Sc5Ir19P12 in P-62m / ML-r2SCAN meta-GGA / formation energy per atom -0.84 eV/atom
Co7 Nb14 Rb1 Ti56 in P3, #143 / ML-r2SCAN meta-GGA / plasma energy 1.56 eV
interface of In$_{0.375}$Al$_{0.625}$As with In$_{0.9375}$Ga$_{0.0625}$As$_{0.1875}$P$_{0.8125}$, pseudomorphic on GaAs(110) / ML-HSE06 with spin–orbit coupling (remark: this method failed a lab check) / band offset VBM(In$_{0.375}$Al$_{0.625}$As) − VBM(In$_{0.9375}$Ga$_{0.0625}$As$_{0.1875}$P$_{0.8125}$) -0.03 eV
a-Hf$_{0.62}$Si$_{0.3}$Al$_{0.08}$O$_{1.96}$ / ML-r²SCAN with HSE06's shift (remark: a learned potential made the glass; this method failed a lab check) / estimated optical band gap E$_{g}$ from the Tauc plot 5.80 eV
BaTe3O6 in C2/m / ML-r²SCAN, quasi-harmonic to first order / r2SCAN-calculated average linear thermal expansivity at T = 300 K 14.0 ×10⁻⁶ K⁻¹
Nb2 Ni9 Pd1 in P4/mmm, #123 / ML-r2SCAN meta-GGA / shear modulus μ 95 GPa
Ba4 Ir1 in Fdd2, #43, (010) face / ML-DFT (PBEsol) / surface energy σ 0.28 J/m²
MnO$_{2}$(100) (P4$_{2}$/mnm)/RuSb$_{2}$(110) (Pnnm) interface / ML-r²SCAN+rVV10 (remark: this method failed a lab check) / interfacial work of separation 1.41 J/m²
Sn4Pt9Ga24 in C2/m, (010) surface / ML-r2SCAN meta-GGA / vacuum work function 4.47 eV
Zr2Be7PdPt2 in P-3m1 / ML-r2SCAN meta-GGA / bulk modulus K 163 GPa
O4 Pb1 Zr1 in P2$_{1}$, #4 / ML-DD-RSH-CAM with spin-orbit coupling / estimated energy band gap 3.29 eV
Cs1 F10 Hf1 K1 Zr1 in C2/c, #15, (10-2) face / ML-r2SCAN meta-GGA / ionization potential 8.67 eV
Ag6 Ba1 Zn2 in P2/c, #13 / ML-r²SCAN, from the Fermi surface / average plasma frequency 4.67 eV
AuBiSeO6 in P-31c, at 300 K / ML-r2SCAN meta-GGA / κ$_{L}$ (isotopically pure) 3.4 W/m-K
Pu1 S1 Sb1 Sc1 in P6$_{3}$/mmc, #194 / ML-r²SCAN+D4 / shear modulus μ 44.5 GPa
Bi1 Tm2 in Pnma, #62, (210) face / ML-r²SCAN+rVV10 / surface energy σ 1.08 J/m²
O5 Si2 Tl2 in Fm-3m, #225, (210) face / ML-r²SCAN+rVV10 / ionization potential 5.72 eV
Ba1 Mg1 O6 Ti2 in Pmc2$_{1}$, #26 / ML-r2SCAN meta-GGA (remark: without LO-TO splitting) / highest Γ-point phonon frequency 805 cm-1
interface of In$_{0.125}$Ga$_{0.875}$As with In$_{0.5}$Al$_{0.5}$P, pseudomorphic on GaAs(110) / ML-HSE06 with spin–orbit coupling (remark: this method failed a lab check) / band offset VBM(In$_{0.125}$Ga$_{0.875}$As) − VBM(In$_{0.5}$Al$_{0.5}$P) 0.82 eV
Cs1 Fe1 O8 S2 in C2/m, #12 / ML-HSE06 hybrid DFT / optical permittivity ε$_{opt}$ 2.71
interface of In$_{0.6875}$Ga$_{0.3125}$As with Al$_{0.125}$Ga$_{0.875}$As$_{0.625}$Sb$_{0.375}$, pseudomorphic on InP(001) / ML-HSE06 with spin–orbit coupling (remark: this method failed a lab check) / band offset VBM(In$_{0.6875}$Ga$_{0.3125}$As) − VBM(Al$_{0.125}$Ga$_{0.875}$As$_{0.625}$Sb$_{0.375}$) -0.24 eV
W(110)/spinel-structured ZnGa$_{2}$O$_{4}$(001) stack / ML-r²SCAN+rVV10 with HSE06 band edges / Schottky barrier to the conduction band 0.63 eV
monolayer SnO contacted by HfTe$_{2}$ / ML-r²SCAN+rVV10 with HSE06 band edges (remark: this method failed a lab check) / Schottky barrier to the conduction band 2.63 eV
Hg1 O4 U1 in C2/c, #15, substitutional niobium on the uranium site / an ML model of the study of a defect (r²SCAN+rVV10, against HSE06's band edges, with one trapped carrier's self-interaction removed) (remark: further charges may be stable) / mid-gap defect formation energy in the most favourable chemical-potential limit 1.76 eV
U$_{2}$H$_{13}$C$_{17}$N$_{5}$O$_{14}$ in P-1, #2 / ML-r²SCAN+rVV10 (remark: without LO-TO splitting) / highest Γ-point phonon frequency 3559 cm-1
interface of In$_{0.875}$Al$_{0.125}$P with Zn$_{0.9375}$Mg$_{0.0625}$Se, pseudomorphic on GaAs(110) / ML-HSE06 with spin–orbit coupling (remark: this method failed a lab check) / band offset VBM(In$_{0.875}$Al$_{0.125}$P) − VBM(Zn$_{0.9375}$Mg$_{0.0625}$Se) 0.64 eV
Al in Fm-3m, dilute Sc solute / ML-r2SCAN meta-GGA / solution energy relative to the elemental solute -1.22 eV
Fe15 Ru1 in Pm-3m, #221 / ML-r2SCAN meta-GGA / estimated energy band gap 0.00 eV
Ga1 K3 O3 in C2/m, #12, absolute temperature 300 K / ML-r2SCAN meta-GGA / κ$_{L}$ (isotopically pure) 1.34 W/m-K
a-La$_{0.7}$Si$_{0.3}$O$_{x}$N$_{y}$ (N/(N+O) = 0.3) / ML-r2SCAN meta-GGA (remark: a learned potential made the glass) / estimated E$_{gap}$ (incl. tail states) 2.89 eV
RuAl(110)/Zr-ended orthorhombic perovskite-structured CaZrO$_{3}$(010) stack / ML-r²SCAN+rVV10 (remark: this method failed a lab check) / interfacial work of separation 1.57 J/m²
Hf$_{4}$CuSi$_{4}$/ZnO(000-1) interface / ML-r²SCAN with HSE06 band edges (remark: this method failed a lab check) / Schottky barrier to the conduction band 0.08 eV